Estimates from a network trained on simulations for materials that may not exist (not first-principles results)

Ti3GaN4 (Pm-3m) | ML-GGA-PBEsol | B0 272 GPa
C2H7N3O3 (Pna21), (100) slab | ML-r²SCAN | E_vac − E_VBM 5.95 eV
a-InAgTe (atomic ratio In:Ag:Te = 41:36:23) | ML-r²SCAN (remark: a learned potential made the glass) | static dielectric constant 25.5
P2S7 (P21/c), As on S's site | ML-HSE (remark: further charges may be stable) | transition level ε(0/+1) measured from the VBM 0.82 eV
AlSb/InP0.6875As0.3125 heterojunction, pseudomorphic on GaSb(001) | ML-HSE06 + SOC (remark: this method failed a lab check) | valence band lineup (AlSb measured from InAs0.3125P0.6875) 0.35 eV
Ba3TcP12Rh6 (Fddd) | ML-GGA-PBEsol | ΔEf -0.87 eV per atom
ZrTe2O6 (P21/c) | ML-r²SCAN | predicted VBM–CBM gap 4.05 eV
AgSnRh2Sr (P4/nmm) | ML-r²SCAN | shear modulus of elasticity 31.1 GPa
GdFeO3-type VTmO3 | ML-HSE | electronic contribution to the dielectric constant 4.67
crystalline ZrTaN2 on amorphous HfO2 | ML-r²SCAN (remark: a learned potential made the glass) | unrelaxed work of separation 1.22 J m⁻²
β-AlGaO3/β-La1.25Al0.75O3 heterojunction, pseudomorphic on β-Al0.75Ga1.25O3(001) | an ML model of a dielectric-dependent hybrid + SOC (remark: this method failed a lab check) | conduction band lineup (β-Al0.75La1.25O3 measured from β-AlGaO3) 0.26 eV
amorphous Ga69Al21Y10 oxide | ML-r²SCAN (remark: a learned potential made the glass) | formation energy per atom -2.57 eV per atom
SiO2/HfO2 (amorphous, oxide dipole layer with Ac/Lu = 75/25) | ML-r²SCAN (remark: a learned potential made the glass; this method failed a lab check; the HfO2 is largely crystalline) | threshold voltage shift -0.511 V
Be (0001) in contact with LiYF4 (101) (scheelite structure) | ML-r2SCAN+rVV10 with HSE06 band edges | n-type Schottky barrier 4.43 eV
BiIn3Mg3 (P2/m) | ML-r2SCAN+rVV10 | ΔEf -0.08 eV per atom
ordered In0.25Ga1.75O3 (P-1), C_O, at the allowed chemical potentials that minimize its formation energy | ML-r2SCAN with HSE06 band edges (remark: further charges may be stable) | defect formation energy at mid-gap 3.84 eV
In0.125Al0.5625Ga0.3125N/AlN heterojunction, pseudomorphic on AlN(0001) | ML-HSE06 + SOC (remark: this method failed a lab check) | valence band lineup (In0.125Al0.5625Ga0.3125N measured from AlN) 0.63 eV
amorphous Fe72P9Si15Ba4 | ML-r²SCAN (remark: a learned potential made the glass) | formation energy per atom -0.11 eV per atom
HfSrN2 (R-3m), Ge_N | ML-HSE (remark: further charges may be stable) | transition level ε(0/+1) measured from the VBM 0.79 eV
P4/mmm FeNi (101) on P-3m1 SrMg2Bi2 (0001) | ML-r2SCAN+rVV10 with HSE06 band edges (remark: this method failed a lab check) | n-type Schottky barrier 0.30 eV
PtIn2/diamond (111) Schottky contact | ML-r2SCAN with HSE06 band edges (remark: this method failed a lab check) | n-type Schottky barrier 4.21 eV
MgAgB29Te3Se10 (Cm) | ML-r2SCAN+rVV10 | predicted VBM–CBM gap 0.89 eV
RbB3H8 (P21/m) | ML-r²SCAN | hole eff. mass 3.8 mₑ
a-Ge–Y–O (30.2 at.% Ge, 3.7 at.% Y and 66 at.% O) | ML-r²SCAN (remark: a learned potential made the glass) | formation energy per atom -2.24 eV per atom
Mg (I4/mmm), dilute In solute | ML-r²SCAN | solution energy relative to the elemental solute -0.29 eV
Nd3Sc4Bi9O24 (P21/c) | ML-HSE | electronic contribution to the dielectric constant 5.13
GaAs0.0625Sb0.9375/AlAs0.625Sb0.375 on InP(110) | ML-HSE06 + SOC (remark: this method failed a lab check) | conduction band lineup (AlAs0.625Sb0.375 measured from GaAs0.0625Sb0.9375) 0.11 eV
F-43m ZnTe (110) deposited on Fd-3m LiGa (111) | ML-r2SCAN+rVV10 (remark: this method failed a lab check) | interfacial work of separation 0.74 J m⁻²
cerium diphosphide (Cc), Se_P | ML-HSE (remark: further charges may be stable) | transition level ε(0/+1) measured from the VBM 0.87 eV
monolayer GaTe in contact with Sn (100) | ML-r2SCAN+rVV10 with HSE06 band edges (remark: this method failed a lab check) | n-type Schottky barrier 0.64 eV
Tl2ZnSiP4 (I-42m) | ML-r²SCAN (remark: without LO-TO splitting) | top zone-centre optical mode 460 cm-1
AlZn5 (P4/mmm) | ML-r²SCAN | plasma energy ħω_p 9.91 eV